# Surrogate-model predictions for possibly hypothetical materials (not calculations)

Calculations on Si10H10F6N2Cl (Ibam) with ML-r2SCAN + spin-orbit coupling yield a VB spin splitting of 0.0 meV.
Calculations on hexagonal Al3Ta3Ti2 (#193) with ML-DFT-r2SCAN yield an elastic modulus of 227 GPa.
Calculations on monoclinic AsCuNaO4 (#14) with ML-DFT-r2SCAN yield a predicted a_V (lowest direct gap) of 0.6 eV.
Calculations on Na2SrMgBr6 (P212121) with ML-r2SCAN shifted to the HSE06 gap + spin-orbit coupling yield an Abbe number (ν_d) of 33.
Calculations on monoclinic AlO19Sb7 (#5) (for T = 300 K) with ML-DFT-r2SCAN yield a 90% quantile of the κ_L-weighted phonon frequency distribution of 149 cm-1.
With ML-DFT-r2SCAN, we obtain for cubic CuMg (#221) a ρλ of 8 ×10⁻¹⁶ Ω m².
With ML-r2SCAN shifted to the HSE06 gap + spin-orbit coupling, we obtain for monoclinic F13Hg4In3O9Sr7 (#14) an Abbe number (ν_d) of 23.
Calculations on cubic CCaEr3O3 (#214) with ML-DFT-r2SCAN yield a theoretical density of 8.7 g cm⁻³.
Calculations on rhombohedral As2CaGe2 (#166) with ML-DFT-r2SCAN yield a ρλ of 253 ×10⁻¹⁶ Ω m².
Calculations on monoclinic Fe6S11Se3Zr (#6) with ML-r2SCAN+rVV10 yield a vib. free energy (100 K) of 49 meV atom⁻¹.
Calculations on monoclinic Ag2Au2InMnZn2 (#10) with ML-DFT-r2SCAN yield an energy of the lowest-lying plasmon of 10 eV.
Calculations on CaNb(YO3)2 (R-3) with ML-DFT-r2SCAN yield a Poisson's ratio ν of 0.31.
Calculations on Ni4Pd2Pt9Rh9 (P3m1) with ML-DFT-r2SCAN yield an optical reflectivity R at 450 nm of 71 %.
With ML-DFT-r2SCAN, we obtain for ErVGe (P4/nmm) a maximum phonon gap width Δω_max of 7 cm-1.
With ML-r2SCAN+rVV10, we obtain for the Co(0001)–Ta3N5(011) interface (remark: this method failed a lab check) an equilibrium wetting angle θ_eq of 102 degrees.
Calculations on trigonal Al3H3O9SrTi (#164) with ML-r2SCANh, of the electrons alone, at long wavelengths yield an index of refraction (n) of 1.8.
With ML-DFT-r2SCAN, we obtain for the tetragonal BaCe2Se5Zn(211) surface (#140) (from the bulk band edges) an E_vac − E_CBM of 4.0 eV.
With ML-PBEsol+U, we obtain for SrNiF4 (Cc) a longitudinal g_max of 149 mV m/N.
With ML-DFT-r2SCAN, we obtain for orthorhombic Ir5RhW2 (#38) an ε′(633 nm) of 18.
Calculations on tetragonal O6SnSr2Ti (#123) (for T = 300 K) with ML-DFT-r2SCAN yield a κ_ph with boundary scattering for 100 nm grains of 4.1 W/m-K.
Calculations on monoclinic BaF4Zn (#9) with ML-r2SCAN+U yield a Pugh ratio (K/G) of 2.4.
Calculations on La3AlC (Pm-3m) with ML-DFT-r2SCAN yield a Poisson's ratio ν of 0.23.
With ML-r2SCAN+U, we obtain for trigonal FrO8Se2W (#147) a conduction-band effective mass parallel to the ab plane of 2.3 m_0.
Calculations on monoclinic BeGe7MgNi4Tb (#8) with ML-DFT-r2SCAN yield an average volume per atom of 15 Å³ per atom.